Estimated by a model fitted to DFT

When cubic Co2FeGa(100) on a tetragonal NbPd3(001) substrate is calculated with ML-predicted r²SCAN+rVV10, the W_sep is 5.26 J/m^2.

When cubic ZrRu(111) on an orthorhombic LaAsTe(001) substrate is calculated with ML-predicted r²SCAN+rVV10 (remark: this method failed a lab check: work of separation), the W_sep is 2.23 J/m^2.

We ran ML-predicted r²SCAN+rVV10 on monoclinic Gd3BiO3(100) on a tetragonal AlInP2(001) [zincblende (100)] substrate and found that its W_sep is 0.98 J/m^2.

When hexagonal LaGa2(0001) on a cubic CdS(111)A substrate is calculated with ML-predicted r²SCAN+rVV10 (remark: this method failed a lab check: work of separation), the W_sep is 2.59 J/m^2.

We ran ML-predicted r²SCAN+rVV10 on Pm-3m TbHg(100) on P4/mmm NbIr(100) and found that its W_sep is 3.77 J/m^2.

We ran ML-predicted r²SCAN+rVV10 on cubic BaZrO3(100) on a cubic CdTe(100) substrate and found that its W_sep is 0.61 J/m^2.

We ran ML-predicted r²SCAN+rVV10 on orthorhombic Zr3AlN(021) on a cubic Si(100) substrate (remark: this method failed a lab check: work of separation) and found that its W_sep is 3.12 J/m^2.

We ran ML-predicted r²SCAN+rVV10 on cubic Rh(111) on a hexagonal MoS2(0001) substrate (remark: this method failed a lab check: work of separation) and found that its W_sep is 1.67 J/m^2.

We ran ML-predicted r²SCAN+rVV10 on cubic Rh(111) on a cubic Al(111) substrate and found that its W_sep is 4.87 J/m^2.

We ran ML-predicted r²SCAN+rVV10 on monoclinic CaTiSiO5(100) on a hexagonal CaAgAs(10-10) substrate and found that its W_sep is 1.02 J/m^2.

We ran ML-predicted r²SCAN+rVV10 on orthorhombic Au2O3(110) on a cubic KBr(110) substrate and found that its W_sep is 0.96 J/m^2.

We ran ML-predicted r²SCAN+rVV10 on cubic Ir2P(100) on a tetragonal BaTe3(001) substrate (remark: this method failed a lab check: work of separation) and found that its W_sep is 2.74 J/m^2.

When tetragonal CrO2(100) on a tetragonal BaAl2Te4(100) substrate is calculated with ML-predicted r²SCAN+rVV10 (remark: this method failed a lab check: work of separation), the W_sep is 0.54 J/m^2.

We ran ML-predicted r²SCAN+rVV10 on tetragonal Gd2BiO2(101) on a cubic TaC(100) substrate and found that its W_sep is 1.4 J/m^2.

We ran ML-predicted r²SCAN+rVV10 on tetragonal MgSiAs2(101) on a cubic TiPtGe(110) substrate and found that its W_sep is 2.1 J/m^2.

When tetragonal ScVO4(100) on a tetragonal Pr2O2Te(101) substrate is calculated with ML-predicted r²SCAN+rVV10, the W_sep is 0.76 J/m^2.

When hexagonal MoP(10-10) on a cubic Rh2P(110) substrate is calculated with ML-predicted r²SCAN+rVV10, the W_sep is 2.78 J/m^2.

We ran ML-predicted r²SCAN+rVV10 on rhombohedral Y2C(10-14) on a trigonal SiO2(10-10) substrate (remark: this method failed a lab check: work of separation) and found that its W_sep is 2.99 J/m^2.

When P63mc CdS(10-10) on Pa-3 MgSe2(100) is calculated with ML-predicted r²SCAN+rVV10, the W_sep is 0.57 J/m^2.

When Pm-3m NiAl(110) on P-3m1 MgI2(0001) is calculated with ML-predicted r²SCAN+rVV10 (remark: this method failed a lab check: work of separation), the W_sep is 0.24 J/m^2.

When Cmcm ScSi(010) on Pbcn FeAl3Si2(001) is calculated with ML-predicted r²SCAN+rVV10, the W_sep is 2.34 J/m^2.

When cubic SrPd2(110) on a hexagonal AlN(11-20) substrate is calculated with ML-predicted r²SCAN+rVV10 (remark: this method failed a lab check: work of separation), the W_sep is 1.74 J/m^2.

We ran ML-predicted r²SCAN+rVV10 on hexagonal Ru(10-11) on a hexagonal Re(0001) substrate and found that its W_sep is 6.16 J/m^2.

When cubic Fe(110) on a trigonal MgAl2C2(0001) substrate is calculated with ML-predicted r²SCAN+rVV10 (remark: this method failed a lab check: work of separation), the W_sep is 2.36 J/m^2.

We ran ML-predicted r²SCAN+rVV10 on P6/mmm NbB2(10-11) on P-6m2 WC(10-10) and found that its W_sep is 3.63 J/m^2.

When cubic BaNbO3(110) on a tetragonal AgLaOS(102) substrate is calculated with ML-predicted r²SCAN+rVV10 (remark: this method failed a lab check: work of separation), the W_sep is 1.41 J/m^2.

When cubic ErAs(100) on a hexagonal Tc(0001) substrate is calculated with ML-predicted r²SCAN+rVV10, the W_sep is 2.54 J/m^2.

We ran ML-predicted r²SCAN+rVV10 on cubic VN(100) on a cubic Ge(111) substrate (remark: this method failed a lab check: work of separation) and found that its W_sep is 1.44 J/m^2.

We ran ML-predicted r²SCAN+rVV10 on I41/amd Mo2N(001) on Cmcm VB(111) and found that its W_sep is 4.2 J/m^2.

When P4/nmm Bi2OS2(001) on Pm-3m SrTiO3(100) is calculated with ML-predicted r²SCAN+rVV10, the W_sep is 1.17 J/m^2.

We ran ML-predicted r²SCAN+rVV10 on Pb(111) on Na2O(110) (antifluorite structure) (remark: this method failed a lab check: a work of adhesion's change between two substrates) and found that its W_sep is 0.82 J/m^2.

We ran ML-predicted r²SCAN+rVV10 on hexagonal MoN(11-20) on a cubic LaB6(111) substrate and found that its W_sep is 2.74 J/m^2.